Q: What does ML-r²SCAN+rVV10 give for Cmcm YSi(001) with an I4/mmm VNi3(101) overlayer (remark: this method failed a lab check)?
A: The work of separation is 3.8 J/m².

Task: estimate the ML-r²SCAN result for amorphous SiO2/HfO2 with a mixed-oxide dipole layer (75% Ag, 25% Zr) (remark: a learned potential made the glass; this method failed a lab check; the HfO2 is largely crystalline).
Answer: threshold shift -0.84 V

Q: What does an ML model of a dielectric-dependent hybrid+SOC give for the Ba0.5Pb0.5HfO3/SrZr0.75Hf0.25O3 heterojunction grown on BiIn0.75Lu0.25O3(001) (remark: this method failed a lab check)?
A: The electron barrier from the first layer into the second is 0.8 eV.

Q: What does ML-r²SCAN+rVV10 with HSE06 band edges give for an As-site vacancy in orthorhombic LuCs3As2 [Ibam, no. 72] (optimal growth conditions for forming the defect) (remark: further charges may be stable)?
A: The formation energy with Fermi level in mid gap is 0.7 eV.

Task: estimate the ML model of a dielectric-dependent hybrid+SOC result for the β-AlGaO3/β-Al1.5Ga0.5O3 heterojunction grown on β-Al0.25In0.25Ga1.5O3(010) (remark: this method failed a lab check).
Answer: hole barrier from the first layer into the second 0.1 eV

Q: What does ML-r²SCAN give for trigonal InPt3Si5 [P-3m1, no. 164]?
A: The formation energy is -0.5 eV/atom.

Q: What does ML-r²SCAN with HSE06 band edges give for an I-for-Se substitution in cubic RhBiSe [P213, no. 198] (remark: further charges may be stable)?
A: The transition level above valence band (+1/0) is 0.7 eV.

Task: estimate the ML-r²SCAN result for a (11-23)-oriented rhombohedral MnRu4Ta2Ge surface [R-3m, no. 166].
Answer: work function 4.2 eV

Q: What does ML-r²SCAN give for amorphous La68In22Zr10 oxynitride with 34% N (remark: a learned potential made the glass)?
A: The static dielectric constant is 27.

Task: estimate the ML-HSE06+SOC result for the In0.0625Ga0.9375As/In0.25Ga0.75As heterojunction grown on In0.3125Ga0.6875P(001) (remark: this method failed a lab check).
Answer: hole barrier from the first layer into the second -0.1 eV

Q: What does ML-r²SCAN on a learned potential's paths give for Ru migration by the vacancy mechanism in Zr2Ti4Nb2FeRu5 [Cm] (path: the easiest)?
A: The migration barrier is 2.9 eV.

Q: What does ML-r²SCAN+rVV10 give for a (110)-oriented tetragonal AlAgGeTe4 surface [I-4, no. 82]?
A: The ionization potential is 5.3 eV.